Machine-learning estimates, not calculations

[surrogate r2SCAN+rVV10] film of cubic LuPd(100) on tetragonal AgTaF6(001) (remark: this method failed a lab check: work of separation): separation work = 2.08 J/m²
[surrogate r2SCAN+rVV10] film of α2-Ti3Al(0001) on cubic SrPd2(111): separation work = 2.62 J/m²
[surrogate r2SCAN+rVV10] film of B2 YAg(110) on orthorhombic FeAl6(100): separation work = 2.61 J/m²
[surrogate r2SCAN+rVV10] film of hexagonal Co(10-11) on bcc Nb(111): separation work = 4.32 J/m²
[surrogate r2SCAN+rVV10] Fd-3m Ge(110) on C2/c BiO2(111): separation work = 2.78 J/m²
[surrogate r2SCAN+rVV10] film of fcc Cu(110) on cubic ScSe(100): separation work = 1.54 J/m²
[surrogate r2SCAN+rVV10] Fm-3m Cu(100) on I41/amd CaCrO4(101) (remark: this method failed a lab check: work of separation): separation work = 0.83 J/m²
[surrogate r2SCAN+rVV10] Pm-3m HoTl(100) on Pm-3m BaZrO3(100) (remark: this method failed a lab check: work of separation): separation work = 2.26 J/m²
[surrogate r2SCAN+rVV10] R3c BiFeO3(11-20) on Pnma YScO3(001): separation work = 3.05 J/m²
[surrogate r2SCAN+rVV10] film of cubic FeRh(110) on tetragonal NbP(001): separation work = 4 J/m²
[surrogate r2SCAN+rVV10] film of face-centered cubic Ni(111) on cubic BaNbO3(100): separation work = 2.48 J/m²
[surrogate r2SCAN+rVV10] Im-3m Nb(110) on C2/c Y2GeO5(20-1) (remark: this method failed a lab check: work of separation): separation work = 2.19 J/m²
[surrogate r2SCAN+rVV10] film of hexagonal WC(10-11) on orthorhombic Ir3Si4(100): separation work = 4.03 J/m²
[surrogate r2SCAN+rVV10] R-3m PtCoO2(0001) on P4/mmm FeNi(101): separation work = 5.76 J/m²
[surrogate r2SCAN+rVV10] film of cubic NbO(100) on L12 NbIr3(100): separation work = 5.4 J/m²
[surrogate r2SCAN+rVV10] film of cubic FeCo(110) on tetragonal PrOBr(001) (remark: this method failed a lab check: work of separation): separation work = 0.53 J/m²
[surrogate r2SCAN+rVV10] Ca(001)/V-terminated V2AlC(0001) (remark: this method has passed no lab check, and failed one on pairs that react): ideal work of separation (W_sep) = 2.11 J/m²
[surrogate r2SCAN+rVV10] film of orthorhombic Cu3Sn(001) on hexagonal Tm(10-10): separation work = 2.9 J/m²
[surrogate r2SCAN+rVV10] film of orthorhombic Pd7Se4(100) on orthorhombic NiGe(001): separation work = 2.56 J/m²
[surrogate r2SCAN+rVV10] film of tetragonal Ta2B(211) on α-Al(110): separation work = 3.49 J/m²
[surrogate r2SCAN+rVV10] film of D03 LaMg3(100) on α-Al(111): separation work = 1.83 J/m²
[surrogate r2SCAN+rVV10] film of oP10-CrB4(100) on cubic TaIr3(100): separation work = 5.94 J/m²
[surrogate r2SCAN+rVV10] film of tetragonal Hf3Ge(110) on hexagonal WS2(0001) (remark: this method failed a lab check: work of separation): separation work = 2.32 J/m²
[surrogate r2SCAN+rVV10] Pnma MoGe2(101) on Fm-3m Ar(110) (remark: this method failed a lab check: work of separation): separation work = 0.17 J/m²